Surrogate-model predictions

Formula, Theory, Remark, Separation work [J/m^2]
Fm-3m ZrN(100) on F-43m CdS(100), estimated r2SCAN+rVV10, this method failed a lab check: work of separation, 1.03
Im-3m W(110)/P6/mmm MgB2(10-10) interface, estimated r2SCAN+rVV10, -, 5.33
Pnnm FeP2(010) on Pnma SrCaSn(001), estimated r2SCAN+rVV10, -, 1.49
I-4 Ti3Ge(110)/P63mc CdSe(11-20) interface, estimated r2SCAN+rVV10, this method failed a lab check: work of separation, 1.65
P6/mmm SrAg5(0001)/Cmc21 Ca3Ti2O7(110) interface, estimated r2SCAN+rVV10, this method failed a lab check: work of separation, 1.06
P4132 Ta3Al2C(100)/P213 PdGa(100) interface, estimated r2SCAN+rVV10, -, 3.49
R3m NiS(11-20)/Fm-3m K2Te(111) interface, estimated r2SCAN+rVV10, this method failed a lab check: work of separation, 0.41
Im-3m Li(100)/Pnma TiSi(110) interface, estimated r2SCAN+rVV10, -, 1.78
P4/mmm CoPt(100)/P63/mcm Y5Ge3(10-10) interface, estimated r2SCAN+rVV10, -, 3.67
Pnma NiSi(001)/R-3c Al2O3(01-12) interface, estimated r2SCAN+rVV10, this method failed a lab check: work of separation, 1.53
Fm-3m Ni(100)/P63/mmc MoTe2(0001) interface, estimated r2SCAN+rVV10, this method failed a lab check: work of separation, 1.69
Fm-3m ThN(100)/P42/ncm AuI(001) interface, estimated r2SCAN+rVV10, this method failed a lab check: work of separation, 1.08